These calculated values have been blurred a little, so none is exact.

Approximate r2SCAN+rVV10 with HSE06 band edges conduction band step from Ga2O3 to BaSe3 for BaSe3(100) [P-42_1m] on top of Ga2O3(0001) [R-3c]: about 0.2 eV.
Using approximate DFT (r2SCAN), we find that the dopant–vacancy binding energy (positive for a bound pair) for diffusion of the Ag_Mo-V_Mo complex in Mo (molybdenum) is about 0.43 eV.
The short answer is that the approximate DFT (r2SCAN) most negative segregation energy for the Sr impurity in HCP Co at T = 800 K is -1.41 eV.
Approximate DFT (r2SCAN) puts the segregation energy from bulk AlN for the Mn-for-Al or Mn-for-Ga substitution at the heterointerface of AlN on (0001)-oriented GaN (2.85×10¹⁴/cm²) (remark: a nearly equal site gives another shift) at about 0.05 eV.
Here the conduction band step from In0.6875Al0.3125As0.6875Sb0.3125 to Al0.375Ga0.625Sb for the interface of In0.6875Al0.3125As0.6875Sb0.3125 with AlGaSb (Al fraction 0.375), coherently strained to (110)-oriented GaSb is given by approximate HSE06 with spin–orbit coupling as about 0.82 eV.
In the case of the sulfur dopant replacing silicon at site 1 of atomic plane 2 (coordinated by 4 Si) at the interface between silicon and amorphous Ti0.50Si0.50, sample 14, the impurity segregation energy from the bulk from approximate r2SCAN (Ansatz, unrelaxed, k points: 4) is -1.82 eV.
Our approximate r2SCAN+rVV10 with HSE06 band edges estimate of the conduction band step from Sr2ZnN2 to SiO2 for SiO2(100) [P4_12_12] on top of Sr2ZnN2(110) [I4/mmm] is 2.91 eV.
With the approximate r2SCAN+rVV10 with HSE06 band edges functional, the valence band step from RuP2 to MgCN2 for MgCN2(11-20) [R-3m] on top of RuP2(010) [Pnnm] works out to about -0.89 eV.
The acceptor level (0/-) above E_v for Cl on S's site next to Cl on S's site in 2H-WS2 (P63/mmc), according to approximate hybrid DFT (HSE06), is about 1.59 eV.
According to approximate r2SCAN+rVV10 with HSE06 band edges, the n-type SBH for a SrPd2(111) [Fd-3m] contact to MoSe2(0001) [P6_3/mmc] (remark: this method failed a lab check: a barrier's change between two metals on one substrate) equals about 0.5 eV.
The approximate HSE06 with spin–orbit coupling result for the conduction band step from Zn0.5625Cd0.4375S to MgS0.9375Se0.0625 of the interface of ZnCdS (Zn fraction 0.5625) with MgSSe (Se fraction 0.0625), coherently strained to (001)-oriented GaAs is about 0.76 eV.
